Estimates, from a fitted model

# ML-estimated rigidity modulus [gigapascals]; ML-estimated temperature of fusion [K]
B₁₂Eu₃O₂₈Yb₂Zr₂: 64 1665
CoO₄Sm₂: 66 2098
Cd₂Si: 33.3 854
MoNbSnTi₂Zn: 69 1620
Co₄O₉P₂: 44.0 1547
Mn₂.₄₃Fe₀.₄₇Ca₀.₁₁₀₄Sr₀.₀₀₉₆Al₁.₉₈Si₃O₁₂: 97 1698
GdAl₂.₈₁Ge₀.₁₉: 54 1623
O₃Ta₄: 124 2398